Estimates for ideal, clean interfaces

We ran ML-estimated r2SCAN+rVV10 on P4/mmm CuAu(001)/P2$_{1}$/m ZrS$_{3}$(001) (remark: this method failed a lab check: work of separation) and found that its interfacial work of separation is 1.55 J/m^2. We ran ML-estimated r2SCAN+rVV10 on P6$_{3}$/mmc CuS(0001)/I4/mmm Ca$_{4}$As$_{2}$O(001) (remark: this method failed a lab check: work of separation) and found that its interfacial work of separation is 1.19 J/m^2. When I4/mcm Hf$_{2}$Si(001)/I4/mcm V$_{5}$Si$_{3}$(100) is calculated with ML-estimated r2SCAN+rVV10, the interfacial work of separation is 4.64 J/m^2. When Fd$\bar{3}$m TiW(111) [bcc (111)]/Fm$\bar{3}$m K$_{2}$S(111) is calculated with ML-estimated r2SCAN+rVV10 (remark: this method failed a lab check: work of separation), the interfacial work of separation is 0.8 J/m^2. We ran ML-estimated r2SCAN+rVV10 on Fm$\bar{3}$m Pt(111)/Pm$\bar{3}$m ScAl$_{3}$(111) and found that its interfacial work of separation is 4.68 J/m^2. When Pm$\bar{3}$n Mo$_{3}$Ge(100)/P$\bar{3}$m1 Pr$_{2}$O$_{2}$S(0001) is calculated with ML-estimated r2SCAN+rVV10 (remark: this method failed a lab check: work of separation), the interfacial work of separation is 1.53 J/m^2. When P4/mmm TiAl(101) on Fm-3m Ca(100) is calculated with ML-estimated r2SCAN+rVV10, the interfacial work of separation is 1.76 J/m^2. We ran ML-estimated r2SCAN+rVV10 on Fd$\bar{3}$m LaRu$_{2}$(111)/Pmmn RuB$_{2}$(100) and found that its interfacial work of separation is 3.43 J/m^2.